compound; symmetry; case; functional; remark; result
junction between In₀.₃₁₂₅Ga₀.₆₈₇₅As₀.₇₅P₀.₂₅ and In₀.₀₆₂₅Al₀.₉₃₇₅Sb on a (001) GaAs substrate; -; -; ML-HSE06+SOC; this method failed a lab check; valence-band edge of In₀.₃₁₂₅Ga₀.₆₈₇₅As₀.₇₅P₀.₂₅ above that of In₀.₀₆₂₅Al₀.₉₃₇₅Sb -0.8 eV
ZrCr₅P₃; #11; neutral V_Zr defect, Zr-rich; ML-DFT-r2SCAN; -; E_f 3.3 eV
AgRhP₂O₇; #14; -; ML-r²SCAN+rVV10; -; rigidity modulus 47 GPa
KLi2Ti4Si8O24; P-1; -; ML-DFT-r2SCAN; -; K0 61 GPa
TlTa₇O₁₉(0001) surface; #188; from the bulk band edges; ML-DFT-HSE06; -; VBM depth below vacuum 9.3 eV
I4/mmm Tb2O2Te(101) on P-6m2 InSe(0001); -; -; ML-r²SCAN+rVV10 with HSE06 band edges; 4f levels left out; valence-band edge of Tb₂O₂Te above that of InSe 1.3 eV
Ce(001) coating on wolframite-structured InTaO₄(010); -; -; ML-r²SCAN+rVV10 with HSE06 band edges; -; φBn 1.0 eV
Gd₁₁Y₅O₂₄; #5; -; ML-DFT-r2SCAN; -; r2SCAN high-frequency relative permittivity 3.9
Pb4TiSi2TeO13; P21; temperature: 300; ML-DFT-r2SCAN; -; isotopically pure average lattice thermal conductivity at room temperature (r2SCAN, BTE) 0.7 W/mK
junction between In₀.₄₃₇₅Al₀.₅₆₂₅As₀.₃₇₅Sb₀.₆₂₅ and In₀.₈₇₅Ga₀.₁₂₅As on a (110) InAs₀.₇₅P₀.₂₅ substrate; -; -; ML-HSE06+SOC; this method failed a lab check; conduction-band edge of In₀.₈₇₅Ga₀.₁₂₅As above that of In₀.₄₃₇₅Al₀.₅₆₂₅As₀.₃₇₅Sb₀.₆₂₅ -1.1 eV
Sr₂PdPuO₆; #148; -; ML-DFT-r2SCAN; -; estimated band gap 0.4 eV
crystalline Cr3W on amorphous Al2O3 with 4.5 O/nm² between them; -; -; ML-DFT-r2SCAN; a learned potential made the glass; work of separation with slabs frozen at the interface geometry 1.9 J/m^2
Bi(0001) on Hf-ended SrHfO3(010) (orthorhombic perovskite structure); -; -; ML-r²SCAN+rVV10 with HSE06 band edges; -; φBn 3.1 eV
Lu₄ThMgFe₄B₂; #139; -; ML-DFT-r2SCAN; -; K0 75 GPa
Zr₂Ge₃Si; #8; Ge vacancy hopping, path: the easiest; ML-r²SCAN on a learned potential's paths; -; migration energy barrier 0.3 eV
F-43m InSb(110) on P-43m Cu3VS4(100); -; -; ML-r²SCAN+rVV10; this method failed a lab check; interfacial work of separation 0.6 J/m^2